Estimates, from a fitted model

For each compound: ML-estimated formation enthalpy [eV/atom]; ML-estimated bulk modulus [GPa]; ML-estimated volume per atom [Å³]; ML-estimated shear modulus [gigapascals]
Er$_{2}$GaNi$_{2}$, -0.59 92 18.21 40
F$_{6}$SnSr$_{2}$, -3.54 56 15.80 26
CdLu, -0.37 68 24.1 33
Br$_{2}$Cl$_{9}$GeY$_{3}$, -2.15 19.4 28.9 9
W$_{1.5}$Pt$_{1.5}$, -0.23 321 15.09 170
monoclinic Ir$_{2}$O$_{6}$Y (C2/m), -1.67 175 12.14 59
hafnium monosulfide, -1.60 154 17.12 90
Br$_{3}$Cl$_{6}$Ga$_{2}$K$_{3}$O$_{9}$, -1.02 15.9 22.7 8
K$_{0.08}$Li$_{0.92}$Br, -1.85 24.4 22.3 15
As$_{2}$Ge$_{2}$O, -0.52 30.2 21.5 21
DySc$_{5}$, -0.12 51 26.1 29
Pt3P, -0.37 227 14.71 48
Ce$_{2}$CuS$_{5}$, -1.73 69 21.2 32
cupric iodide, -0.23 17.6 32.1 9
KBaGd2Br3N2, -1.92 37.6 26.1 20
Ag$_{8}$Se$_{6}$Si, -0.23 48.0 21.9 13